TaN(100)–GeS monolayer interface
functional: ML-r²SCAN+rVV10
ideal work of separation (unrelaxed): 2.7 J/m²